# Values estimated by a neural network for known or invented materials (not calculations)

Calculations on a (001) slab of LiBi3S5 (P-1) with ML-r2SCAN+rVV10 yield an ionisation energy of 5.48 eV.
Calculations on Zr16.3Hf14Si3O66.7 glass with ML-r2SCAN with HSE06's shift (remark: a learned potential made the glass; this method failed a lab check) yield an estimated band gap energy by the Tauc method of 5.26 eV.
With ML-r²SCAN, we obtain for triple perovskite barium cobalt tantalate an E_form of -3.08 eV/atom.
With ML-r2SCAN+rVV10 with HSE06 band edges, we obtain for Fm-3m GeTe(110) on Pnma MoO3(100) a valence band offset E_v(film) − E_v(substrate) of 3.15 eV.
With ML-r2SCAN+U, we obtain for MgMn4CrO9 (Cmmm) (remark: without LO-TO splitting) a highest-frequency Γ mode without LO–TO splitting of 669 1/cm.
Calculations on a substitutional Si impurity in γ-orthorhombic boron (in the growth environment that most promotes this defect) with ML-r2SCAN with HSE06 band edges (remark: further charges may be stable) yield a defect formation energy at mid-gap of 1.49 eV.
With ML-r²SCAN, we obtain for BaRa2La3SbPPd6 (I4/mmm) an estimated energy gap of 0.00 eV.
With ML-r2SCAN+U, we obtain for Ca2NbF6 (P42/mnm) an E_form of -3.68 eV/atom.
Calculations on the Be–Ge antisite pair in BeGeAs2 (I-42d) (charge: 0) with ML-r²SCAN yield a ΔE for site exchange of a nearby atom pair of 0.86 eV.
Calculations on CrPTe (P213) with ML-HSE06 yield an electronic contribution to the dielectric constant of 15.2.
Calculations on a substitutional F impurity at the Se site in Sn2SeO (P21/m) (in the growth environment that most promotes this defect) with ML-r2SCAN+rVV10 with HSE06 band edges (remark: further charges may be stable) yield a defect formation energy at mid-gap of 0.67 eV.
With ML-r²SCAN, we obtain for SrBe2N2 (I4/mcm) a static dielectric constant ε_0 of 12.2.
Calculations on Pd migration by the vacancy mechanism in Cr2Pd6Cu (Fmmm) (path: the easiest) with ML-r2SCAN on a learned potential's paths yield an E_mig of 1.03 eV.
Calculations on a (1-10) slab of ordered K1.25Na0.75MoO4 (P1) (from the bulk band edges) with ML-r²SCAN yield an ionisation energy of 6.05 eV.
With ML-r²SCAN, we obtain for Si31.5Mg2.7O65.8 glass (remark: a learned potential made the glass) a formation energy of -2.91 eV/atom.
Calculations on Zn2Mn(PO4)2 (P21/c) with ML-HSE06 yield an electronic contribution to the dielectric constant of 2.69.
With ML-r²SCAN, we obtain for Mg10Si2Sn3Au10 (P4/mmm) an estimated energy gap of 0.00 eV.
Calculations on Pmc21 AlInN2(110) [wurtzite (10-10)] on F-43m GaSb(110) with ML-r2SCAN+rVV10 (remark: this method failed a lab check) yield an interfacial work of separation of 1.21 J m-2.
With ML-HSE06, we obtain for LaTa3O9 (Cmcm) an electronic contribution to the dielectric constant of 4.62.
With an ML model of a dielectric-dependent hybrid + SOC, we obtain for the AgTaO3/SrTiO3 heterojunction, strained to La0.5Y0.5Ga0.25Sc0.75O3 (001) (remark: this method failed a lab check) a conduction band offset E_c(second layer) − E_c(first layer) of -0.12 eV.
Calculations on single-layer SnS2 in contact with Cu(100) with ML-r2SCAN+rVV10 with HSE06 band edges (remark: this method failed a lab check) yield an n-type SBH of 0.47 eV.
With ML-r2SCAN+rVV10 with HSE06 band edges, we obtain for the AuSn(10-11)/GeS(100) interface (remark: this method failed a lab check) an n-type SBH of 0.85 eV.
Calculations on CaMg2Al4Ga2Te8Se4 (P1) (temperature: 300 K) with ML-r²SCAN yield a k_L (no isotope scattering) of 1.76 W/(m K).
With ML-r2SCAN+rVV10, we obtain for BaInNb2N5 (Pna21) a B_0 of 80 GPa.